Neural-network predictions for known or invented materials (not simulated directly).

ML-r²SCAN run on Ga₄Si₃GePt₄ (P6₃/m, hexagonal) finished: unscreened plasma frequency = 4.45 eV